Surrogate-model predictions

Calculations on a cubic CdS (100)/BaZnF4 (010) stack with ML-predicted r2SCAN+rVV10 yield an ideal work of separation of 0.5 J/m^2.
With ML-predicted r2SCAN+rVV10, we obtain for a ScAlO3 (001)/TlI (010) stack an ideal work of separation of 0.5 J/m^2.
Calculations on a LaMg (100)/SiC (100) [F-43m] stack with ML-predicted r2SCAN+rVV10 (remark: this method failed a lab check: work of separation) yield an ideal work of separation of 4.2 J/m^2.
With ML-predicted r2SCAN+rVV10, we obtain for P-6m2 LiPd(10-10) on P63/mmc WSe2(0001) (remark: this method failed a lab check: work of separation) an ideal work of separation of 1.2 J/m^2.
Calculations on Fm-3m HoS(100) on Cmcm HfTe5(010) with ML-predicted r2SCAN+rVV10 yield an ideal work of separation of 0.7 J/m^2.
With ML-predicted r2SCAN+rVV10, we obtain for an Al (110)/ZnCl2 (100) stack (remark: this method failed a lab check: work of separation) an ideal work of separation of 0.7 J/m^2.
With ML-predicted r2SCAN+rVV10, we obtain for P-3m1 ZrSe2(0001) on P21/c PrCuS2(001) an ideal work of separation of 0.3 J/m^2.
Calculations on C2/m SrBi2O4(100) on F-43m SiC(100) with ML-predicted r2SCAN+rVV10 yield an ideal work of separation of 1.5 J/m^2.
Calculations on an Al (111)/MgNb2O6 (100) stack with ML-predicted r2SCAN+rVV10 (remark: this method failed a lab check: work of separation) yield an ideal work of separation of 0.9 J/m^2.
Calculations on Immm RbO(001) on F-43m TiNiSn(110) with ML-predicted r2SCAN+rVV10 yield an ideal work of separation of 0.5 J/m^2.
With ML-predicted r2SCAN+rVV10, we obtain for a V6Si5 (010)/Ir4Si5 (001) stack an ideal work of separation of 3.6 J/m^2.
With ML-predicted r2SCAN+rVV10, we obtain for an Y3Ge5 (011)/Al (100) stack an ideal work of separation of 1.8 J/m^2.
Calculations on an YZn (100)/SrTiO3 (100) stack with ML-predicted r2SCAN+rVV10 (remark: this method failed a lab check: work of separation) yield an ideal work of separation of 2.5 J/m^2.
With ML-predicted r2SCAN+rVV10, we obtain for Pnma Nb2C(100) on Fm-3m TiN(100) an ideal work of separation of 2.9 J/m^2.
With ML-predicted r2SCAN+rVV10, we obtain for a Cr (110) coating on Mg-terminated KMgF3 (001) (remark: this method failed a lab check: a work of adhesion's change between two substrates) an ideal work of separation of 0.6 J/m^2.
Calculations on an Au (111)/ThOS (001) stack with ML-predicted r2SCAN+rVV10 (remark: this method failed a lab check: work of separation) yield an ideal work of separation of 0.8 J/m^2.
With ML-predicted r2SCAN+rVV10, we obtain for an YB2 (10-10)/LiBr (110) stack (remark: this method failed a lab check: work of separation) an ideal work of separation of 0.7 J/m^2.
With ML-predicted r2SCAN+rVV10, we obtain for R-3c Al2O3(0001) on Pn-3m SiC2N4(111) an ideal work of separation of 1.6 J/m^2.
With ML-predicted r2SCAN+rVV10, we obtain for Cmc21 Si2N2O(100) on P-3m1 MgI2(0001) an ideal work of separation of 0.2 J/m^2.
Calculations on a CoSn (0001)/PtGe2 (101) stack with ML-predicted r2SCAN+rVV10 yield an ideal work of separation of 2.9 J/m^2.
Calculations on a Tm (0001)/ZrW2 (111) stack with ML-predicted r2SCAN+rVV10 yield an ideal work of separation of 3.9 J/m^2.
Calculations on a LaB6 (111)/PtCoO2 (0001) stack with ML-predicted r2SCAN+rVV10 yield an ideal work of separation of 5 J/m^2.
Calculations on a HfN (100)/Al (100) stack with ML-predicted r2SCAN+rVV10 yield an ideal work of separation of 1.9 J/m^2.
With ML-predicted r2SCAN+rVV10, we obtain for a Zr3AlN (001)/CsBr (110) stack (remark: this method failed a lab check: work of separation) an ideal work of separation of 0.8 J/m^2.
With ML-predicted r2SCAN+rVV10, we obtain for a Hf3Ge2 (110)/NiMnSb (110) stack an ideal work of separation of 3.1 J/m^2.
With ML-predicted r2SCAN+rVV10, we obtain for a Ni3Si (100)/Ti2C (100) stack an ideal work of separation of 4.4 J/m^2.
Calculations on an Ir (001) coating on N-terminated Ta2N (0001) with ML-predicted r2SCAN+rVV10 (remark: this method has passed no lab check, and failed one on pairs that react) yield an ideal work of separation of 3.4 J/m^2.
Calculations on a Pb (100)/HfW2 (111) stack with ML-predicted r2SCAN+rVV10 yield an ideal work of separation of 2.8 J/m^2.
With ML-predicted r2SCAN+rVV10, we obtain for Pm-3m PdCu3(111) on Fm-3m Ir(111) an ideal work of separation of 4.6 J/m^2.
With ML-predicted r2SCAN+rVV10, we obtain for Fm-3m Pb(100) on I-42d CuBSe2(101) (remark: this method failed a lab check: work of separation) an ideal work of separation of 0.8 J/m^2.
With ML-predicted r2SCAN+rVV10, we obtain for a HfRu (110)/Cd (10-11) stack an ideal work of separation of 2.5 J/m^2.
Calculations on a Pt2Si3 (0001)/KTbS2 (0001) stack with ML-predicted r2SCAN+rVV10 (remark: this method failed a lab check: work of separation) yield an ideal work of separation of 0.5 J/m^2.